Machine-learning estimates for possibly hypothetical materials (not first-principles results).

Formula  Space group  Case  Functional  Remark  Result
anatase-structured titanium dioxide (001)/copper(001) interface  -  -  ML-r2SCAN+rVV10  this method failed a lab check  W$_{sep}$ 1.2 J m⁻²
CoGaO$_3$  R$\bar{3}$  (10$\bar{1}$1) surface, from the bulk band edges  ML-r²SCAN  -  VBM depth below vacuum 7.3 eV